Formula	Space group	System	Functional	Remark	Result
Ag3 O1 Sb3 Se2 Te3(001) slab	Cmmm	-	ML-r2SCAN+rVV10	-	electron work function 4.88 eV
Ni3ZnO	Pm-3m	(100) surface	an ML model of the study of adsorption in HSE06+D4 (starting from r2SCAN+rVV10's structures)	-	CO adsorption energy (HSE06+D4) -2.34 eV
Al1 Ca1 Mg1 Na1 S4	Pc	-	ML-r2SCAN	-	static dielectric constant κ 7.6
ordered Hf<sub>0.75</sub>Ti<sub>0.25</sub>O<sub>2</sub>	P-1	oxygen-site chlorine (ClO)	ML-r2SCAN with HSE06 band edges	further charges may be stable	(+1/0) thermodynamic transition level above the valence band edge 3.68 eV
Mo2 Zr1(114) slab	I4<sub>1</sub>/amd	-	ML-r2SCAN+rVV10	-	surface energy per unit area 2.89 J/m2
YAlO<sub>3</sub>(100) (orthorhombic perovskite structure) covered by Sb(0001)	-	-	ML-r2SCAN+rVV10 with HSE06 band edges	-	E<sub>c</sub> − E<sub>F</sub> at the interface 3.80 eV
Mg2NiWO6	R3	-	ML-r2SCAN+U	-	ΔE<sub>f</sub> -2.38 eV/atom
Zn2Ga12Al5	C2/m	(20-1) surface	ML-r2SCAN	-	electron work function 4.21 eV
Bi1 O5 Sc2	C2/c	-	ML-r2SCAN, quasi-harmonic to first order	-	r²SCAN orientation-averaged coefficient of linear thermal expansion at 300 K 6.4 ppm/K
solid solution of lithium in tantalum at a temperature of 800 K	-	-	ML-r2SCAN	-	grain boundary segregation free energy -0.89 eV
GaN channel with an amorphous Sm<sub>0.6</sub>Al<sub>0.4</sub>O<sub>1.5</sub> dielectric	-	-	ML-r2SCAN with hybrid band edges	a learned potential made the glass; this method failed a lab check; 4f levels left out	electron injection barrier 1.75 eV
Ga1 In1 Se4 Sn1(101) slab	I-4	from the bulk band edges	ML-r2SCAN	-	valence band maximum below the vacuum level 5.43 eV
K2CaTa2O7	I4/mmm	(110) surface	an ML model of the study of adsorption in HSE06+D4 (starting from r2SCAN's structures)	-	CO adsorption energy (HSE06+D4) -0.74 eV
melt-quenched amorphous Ga<sub>2</sub>O<sub>3</sub>-GeO<sub>2</sub>-WO<sub>3</sub>-SnO<sub>2</sub> (25.2 mol% GeO<sub>2</sub>, 20.7 mol% WO<sub>3</sub> and 5.9 mol% SnO<sub>2</sub>, balance Ga<sub>2</sub>O<sub>3</sub>)	-	-	ML-r2SCAN with HSE06's shift	a learned potential made the glass; this method failed a lab check	estimated E<sub>g</sub> (Tauc) 4.14 eV
Co(0001) on WB(112) (α-MoB structure)	-	-	ML-r2SCAN+rVV10	this method failed a lab check	interfacial work of separation 4.37 J/m2
Ru(0001) on ScAlN<sub>2</sub>(100) [wurtzite (11-20)]	-	-	ML-r2SCAN+rVV10 with HSE06 band edges	this method failed a lab check	E<sub>c</sub> − E<sub>F</sub> at the interface 2.06 eV